Q: What does ML-r2SCAN+rVV10 give for melt-quenched amorphous Nb₀.₄₈Al₀.₂₈Ta₀.₁₉Zr₀.₀₅Ox (remark: a learned potential made the glass)?
A: The density ρ is 4.8 g/cm^3.

Task: estimate the ML-r2SCAN+rVV10 result for melt-quenched amorphous Si-Mg-O-N (cation ratio Si:Mg = 63:37, N/(N+O) = 0.35) (remark: a learned potential made the glass).
Answer: density ρ 2.8 g/cm^3

Q: What does ML-r2SCAN+rVV10 give for amorphous Si42Cu33Sr25 oxide (remark: a learned potential made the glass)?
A: The density ρ is 3.8 g/cm^3.

Task: estimate the ML-r2SCAN+rVV10 result for melt-quenched amorphous Al₀.₇₃Mg₀.₁₁P₀.₀₉Si₀.₀₇Ox (remark: a learned potential made the glass).
Answer: density ρ 3.0 g/cm^3

Task: estimate the ML-r2SCAN+rVV10 result for melt-quenched amorphous Ba–Ge–As (47 at.% Ba, 51 at.% Ge and 2 at.% As) (remark: a learned potential made the glass).
Answer: density ρ 5.1 g/cm^3

Task: estimate the ML-r2SCAN+rVV10 result for melt-quenched amorphous Ta–Ga–Ge–Se (52 at.% Ta, 25 at.% Ga, 9 at.% Ge and 14 at.% Se) (remark: a learned potential made the glass).
Answer: density ρ 11.8 g/cm^3

Q: What does ML-r2SCAN+rVV10 give for melt-quenched amorphous P–Te (39 at.% P and 61 at.% Te) (remark: a learned potential made the glass)?
A: The density ρ is 4.9 g/cm^3.

Task: estimate the ML-r2SCAN+rVV10 result for amorphous Ag13P7Hf80 (remark: a learned potential made the glass).
Answer: density ρ 13.2 g/cm^3

Q: What does ML-r2SCAN+rVV10 give for melt-quenched amorphous silicon hafnium oxide (Hf/(Si+Hf) = 0.32) (remark: a learned potential made the glass)?
A: The density ρ is 4.2 g/cm^3.

Q: What does ML-r2SCAN+rVV10 give for amorphous Si54Co40K6 oxide (remark: a learned potential made the glass)?
A: The density ρ is 3.0 g/cm^3.

Q: What does ML-r2SCAN+rVV10 give for amorphous Ta62B30Y8 oxide (remark: a learned potential made the glass)?
A: The density ρ is 6.2 g/cm^3.

Q: What does ML-r2SCAN+rVV10 give for amorphous Si77La18Al5 oxynitride with 19% N (remark: a learned potential made the glass)?
A: The density ρ is 3.4 g/cm^3.

Q: What does ML-r2SCAN+rVV10 give for melt-quenched amorphous Ge–Sb–Te (26 at.% Ge, 25 at.% Sb and 49 at.% Te) (remark: a learned potential made the glass)?
A: The density ρ is 5.7 g/cm^3.

Task: estimate the ML-DFT (r2SCAN) result for amorphous Fe84Au9P7 (remark: a learned potential made the glass).
Answer: density ρ 8.5 g/cm^3

Task: estimate the ML-r2SCAN+rVV10 result for melt-quenched amorphous BaSiOx (Ba:Si = 76:24) (remark: a learned potential made the glass).
Answer: density ρ 5.1 g/cm^3

Task: estimate the ML-r2SCAN+rVV10 result for amorphous Ta36Zr34B30 oxide (remark: a learned potential made the glass).
Answer: density ρ 5.6 g/cm^3

Task: estimate the ML-r2SCAN+rVV10 result for melt-quenched amorphous ZnInGaBaOx (Zn:In:Ga:Ba = 78:10:6:6) (remark: a learned potential made the glass).
Answer: density ρ 5.7 g/cm^3

Q: What does ML-r2SCAN+rVV10 give for melt-quenched amorphous Si₀.₆P₀.₁₅Ta₀.₁₅Ti₀.₁Ox (remark: a learned potential made the glass)?
A: The density ρ is 3.1 g/cm^3.

Q: What does ML-r2SCAN+rVV10 give for melt-quenched amorphous Si₀.₆₂Hf₀.₂₄Al₀.₁₄Ox (remark: a learned potential made the glass)?
A: The density ρ is 3.9 g/cm^3.

Task: estimate the ML-r2SCAN+rVV10 result for melt-quenched amorphous Sn₀.₅₃Ta₀.₄₇Ox (remark: a learned potential made the glass).
Answer: density ρ 7.2 g/cm^3

Q: What does ML-r2SCAN+rVV10 give for melt-quenched amorphous P-Al-O-N (cation ratio P:Al = 63:37, N/(N+O) = 0.34) (remark: a learned potential made the glass)?
A: The density ρ is 2.8 g/cm^3.

Task: estimate the ML-DFT (r2SCAN) result for a-Fe–Nb–B (81 at.% Fe, 6 at.% Nb and 13 at.% B) (remark: a learned potential made the glass).
Answer: density ρ 7.6 g/cm^3

Task: estimate the ML-r2SCAN+rVV10 result for melt-quenched amorphous HfMgOx (Hf:Mg = 76:24) (remark: a learned potential made the glass).
Answer: density ρ 8.5 g/cm^3

Task: estimate the ML-r2SCAN+rVV10 result for amorphous Si54Ni46 oxynitride with 34% N (remark: a learned potential made the glass).
Answer: density ρ 3.5 g/cm^3

Q: What does ML-r2SCAN+rVV10 give for amorphous Si61Al34Pb5 oxide (remark: a learned potential made the glass)?
A: The density ρ is 2.7 g/cm^3.

Q: What does ML-r2SCAN+rVV10 give for melt-quenched amorphous Ti₀.₄₄P₀.₃₂Hf₀.₂₄Ox (remark: a learned potential made the glass)?
A: The density ρ is 4.5 g/cm^3.

Task: estimate the ML-r2SCAN+rVV10 result for amorphous Si18Se50Te32 (remark: a learned potential made the glass).
Answer: density ρ 4.3 g/cm^3

Task: estimate the ML-r2SCAN+rVV10 result for amorphous Si49Ca33B18 oxynitride with 29% N (remark: a learned potential made the glass).
Answer: density ρ 2.7 g/cm^3

Task: estimate the ML-r2SCAN+rVV10 result for melt-quenched amorphous Ba–As–Te–Se (29 at.% Ba, 35 at.% As, 27 at.% Te and 9 at.% Se) (remark: a learned potential made the glass).
Answer: density ρ 5.2 g/cm^3

Q: What does ML-r2SCAN+rVV10 give for melt-quenched amorphous Si-W-Nb-O-N (cation ratio Si:W:Nb = 72:21:7, N/(N+O) = 0.12) (remark: a learned potential made the glass)?
A: The density ρ is 3.5 g/cm^3.

Q: What does ML-r2SCAN+rVV10 give for melt-quenched amorphous Pb₀.₆₄Ga₀.₃₆Ox (remark: a learned potential made the glass)?
A: The density ρ is 7.4 g/cm^3.

Q: What does ML-r2SCAN+rVV10 give for melt-quenched amorphous Si₀.₆₂Sn₀.₃₃Sc₀.₀₅Ox (remark: a learned potential made the glass)?
A: The density ρ is 3.6 g/cm^3.